ML-DFT-PBEsol predicts that the (101̄1) facet of Ni₃Th (P6₃/mmc) has a vacuum work function of 3.65 eV.
ML-DFT (r2SCAN) predicts that SrAgTiSc (F4̄3m) has a plasma energy of 2.38 eV.
ML-r2SCAN+rVV10 gives BaCaAg2Sb2 (P21212) (remark: without LO-TO splitting) a highest optical phonon frequency at Γ of 191 cm⁻¹.
ML-r2SCAN with hybrid band edges predicts that amorphous Nb₀.₈Ti₀.₂O₁.₂/4H-SiC (remark: a learned potential made the glass; this method failed a lab check) has a conduction band offset (CBO, barrier for electrons) of -0.51 eV.
ML-DFT (r2SCAN) predicts that ordered Ba₀.₄Sr₀.₄Ca₀.₂ (Immm) has an electrical resistivity at 300 K of 62 μΩ cm.
ML-DFT (r2SCAN) gives Pd₃Sb (Pm3̄m) a ΔHf of -0.34 eV/atom.
ML-r2SCAN+rVV10 predicts that a film of Pt(111) on Al-terminated AlB₂(0001) (remark: this method failed a lab check) has a work of interfacial separation per unit area of 4.55 J m⁻².
ML-HSE06 on a learned potential's paths predicts that Ni migration by the interstitial mechanism in Ca2NiCuAs2 (P-6m2) (charge: 2, path: the easiest) has a migration energy of 0.62 eV.